AuCaSi4 [P4/mmm], (101) surface by ML-RPBE -> adsorption energy of H by RPBE -0.34 eV
(411) Zr₄As₃ surface [I-43d, cubic] by ML-RPBE -> adsorption energy of O by RPBE -2.93 eV